- SrV2O6(001) contacted by TaAs2(20-1): ML-r²SCAN+rVV10 with HSE06 band edges (remark: this method failed a lab check) electron barrier height 0.62 eV
- bilayer TiNBr: ML-r²SCAN+rVV10 (remark: this method failed a lab check) W_sep 0.245 J m-2
- monoclinic Sr3Hf2TiAs6 [C2/m, No. 12]: ML-r²SCAN modulus of rigidity (G) 48.3 GPa
- monoclinic Sr4InMoO8 [P2/m, No. 10], (001)-oriented surface, from the bulk band edges: ML-HSE ionization energy 3.21 eV
- monoclinic LiMgH3 [C2/m, No. 12]: ML-r²SCAN effective hole mass 1.20 m_0
- YS2 [P21]: ML-r²SCAN+rVV10 effective hole mass 0.68 m_0
- hexagonal zirconium [P63/mmc, No. 194], single molybdenum impurity atom: ML-r²SCAN solution enthalpy referenced to the pure solute element 1.24 eV
- tetragonal tin(IV) oxide [P42/mnm, No. 136], F dopant on an O site: ML-DD-RSH-CAM (remark: further charges may be stable) (0/+) level relative to the valence band maximum 4.13 eV
- boron tantalum oxide glass (B0.94Ta0.06O1.56): ML-r²SCAN+rVV10 (remark: a learned potential made the glass) energy of formation -2.60 eV per atom
- monoclinic Mn4In2CoO14 [C2, No. 5]: ML-r²SCAN+U and HSE06 ε_∞ 5.76
- orthorhombic Sr2Sb3 [Cmcm, No. 63], (010)-oriented surface: an ML model of the study of adsorption in HSE06 (starting from r²SCAN's structures) H adsorption energy (HSE06) 0.12 eV
- triclinic Ca2FeSO4 [P1, No. 1]: ML-r²SCAN+U m_e* 3.4 m_0
- silicon hafnium zirconium aluminum oxide glass (Hf/(Si+Hf+Zr+Al) = 0.4, Zr/(Si+Hf+Zr+Al) = 0.11, Al/(Si+Hf+Zr+Al) = 0.08): ML-r²SCAN (remark: a learned potential made the glass) static k value 10.3
- DyGaO3 [P63/mmc]: ML-HSE ε_∞ 3.72
- orthorhombic PdCuZn6 [Pmm2, No. 25]: ML-r²SCAN estimated band gap E_g 0.00 eV
- tetragonal Pd5Ga2Sn [I4/mcm, No. 140]: ML-r²SCAN B_0 154 GPa